Neither calculated nor measured, every value below is a machine-learned model's estimate of what the named method would find. Some random noise has been added.

With the ML-predicted HSE functional, the E_bind (energy released on pairing) for neutral defects for the (Mn_Zn + Co_Zn) complex in ZnTe works out to 0.89 eV.
The neutral-interstitial binding energy that ML-predicted HSE assigns to zinc at an interstitial site held at a vacant site bordered by three As in substitutional positions in Si is about 4.4 eV.
For the Ni-Mn pair (Ni_i–Mn_i) in tungstenite (tungsten disulphide) (P63/mmc), we find the ML-predicted HSE binding energy (positive if they attract) (between neutral defects) to be about 0.9 eV.
In the ML-predicted HSE description of a nitrogen–ruthenium defect pair (N_Si–Ru_Si) in silicon-I, the binding energy (positive if they attract) (between neutral defects) is 1.5 eV.
Property: bulk-to-interface transfer energy (dopant energy at the best interface site minus that in the semiconductor); system: the magnesium-on-Ge substitution at the ytterbium/germanium(111) interface (remark: an idealized interface); ML-predicted r²SCAN value: about -1.24 eV.
The stepwise interstitial binding energy obtained with ML-predicted HSE for the B4V cluster in Si with one manganese atom in an interstitial position attached (remark: all defects neutral) is 1.99 eV.
Entry for silver(001)/zirconium nitride (001) with a sheet density of 1.1e15 chlorine atoms per cm² between film and substrate (remark: this method has passed no lab check, and failed one on pairs that react): ML-predicted r²SCAN+rVV10 separation energy per unit area (after relaxation, impurity kept on the side that minimizes the energy) = 1.0 J m⁻².
For chlorine on the Se sublattice in the first coordination shell of chlorine at a site normally held by Se in 1L molybdenum diselenide, the pairing energy (isolated neutral defects minus neutral pair, positive if bound) at the ML-predicted HSE level of theory is about 1.23 eV.
For rhodium(001)/B-terminated niobium diboride (0001) with 9.4 atoms/nm² of boron between film and substrate (remark: not checked against measurements), we find the ML-predicted r²SCAN relaxed work of separation (impurity left on the energetically preferred surface) to be about 2.07 J m⁻².
Question: For a substitutional vanadium atom neighboring vanadium in an interstitial position in diamond cubic Si, what is the binding energy (positive if they attract) (between neutral defects) in ML-predicted HSE? Answer: about 1.8 eV.
The segregation energy per atom (most stable interface position minus a position inside the semiconductor) that ML-predicted r²SCAN assigns to an interstitial molybdenum atom placed at the niobium digermanide-on-silicon(100) interface (remark: an idealized interface) is -2.2 eV.
ML-predicted r²SCAN predicts the interfacial dopant segregation energy for one zirconium atom in an interstitial position located at the SiGe(110)/platinum silicide boundary (remark: an idealized interface) to be -2.9 eV.
The value we adopt for the ML-predicted r²SCAN solute segregation energy (energy with the dopant at its preferred interface site less that with it in the semiconductor) of vanadium nitride on silicon(110) with the nitrogen interstitial at the interface (remark: an idealized interface) is -1.8 eV.
We consider iron at an interstitial site attached to a complex of one vacancy and three Ga on adjoining lattice sites in diamond-cubic Ge (Fd-3m) (remark: all defects neutral), for which the ML-predicted HSE interstitial-to-cluster binding energy is about 2.99 eV.
Applied to one indium atom in place of a host Si atom at the junction of tin and silicon(110) (remark: an idealized interface), ML-predicted r²SCAN gives the best-site segregation energy (interface minus semiconductor interior) as -1.10 eV.
